Estimated by a model fitted to DFT

α-Al2O3, complex of the Mg-on-Al substitution and one As atom in place of a host O atom at nearest-neighbour separation
functional: surrogate HSE06
remark: shallow levels aren't counted
distance of the -1/-2 level below the conduction band: 3.78 eV

monoclinic HfO2, vacancy of Hf next to a vacancy of Hf
functional: surrogate HSE06
remark: shallow levels aren't counted
transition level above valence band (-3/-4): 2.26 eV

wurtzite GaN (P63mc), B on Ga's site next to Zr on Ga's site
functional: surrogate HSE06
binding energy for all-neutral constituents: 0.16 eV

4H-SiC, mobile interstitial La [+1]
functional: surrogate HSE06
migration enthalpy: 2.34 eV

c-In2O3, V_In-O_i pair
functional: ML-estimated HSE06
binding energy at E_F = the conduction band's bottom: 0.4 eV

zinc-blende InP, complex of F in place of one P atom and Na in place of one In atom
functional: ML-predicted HSE06
neutral complex dissociation energy: 3.76 eV

monoclinic ZrO2, N on O's site next to interstitial Ni
functional: surrogate HSE06
binding energy (Fermi level at the conduction band's bottom): 0.13 eV

quartz-type GeO2, H interstitial immediately neighbouring interstitial Na
functional: surrogate HSE06
remark: shallow levels aren't counted
transition level for +2/0 relative to the VBM: 3.62 eV

GaP (F-43m), interstitial Sn diffusion, zinc-blende, charge 0
functional: ML-predicted HSE06
activation energy for migration: 0.92 eV

alpha-quartz SiO2 (P3221), 1NN complex of the K interstitial with P substituting for Si
functional: ML-HSE06
remark: shallow levels aren't counted
transition level above valence band (0/-2): 7.41 eV

hafnon, HfSiO4, 0 state of interstitial Ar
functional: ML-predicted r2SCAN
migration barrier: 0.19 eV

HfZrO4 (Pc), Cr interstitial with charge 0, ordered ferroelectric
functional: ML-HSE06
migration enthalpy: 1.96 eV

InGaZnO4 (P2/m), mobile interstitial Co in charge state +3, ordered crystalline
functional: estimated r2SCAN
kinetic barrier to long-range diffusion: 1.23 eV

MgO (Fm-3m), Lu_Mg-Sr_Mg pair
functional: ML-predicted HSE06
remark: shallow levels aren't counted
ε(0/-1) − E_V: 6.37 eV

β-Si3N4, nearest-neighbour configuration of the Ca_Si substitutional defect and Mg at a site normally held by Si
functional: ML-HSE06
pair binding energy (Ca_Si(-1) + Mg_Si(-2) → Ca_Si–Mg_Si(-3)): -0.55 eV

β-Ga2O3, Li replacing a Ga atom paired with Y at a Ga site
functional: ML-estimated HSE06
binding energy for Li_Ga(+1) + Y_Ga(0) → Li_Ga–Y_Ga(+1): 0.52 eV